Q: What does ML-r2SCAN meta-GGA give for Ca₃Mg₄Au₄ [Immm]?
A: The intraband plasma frequency is 4.48 eV.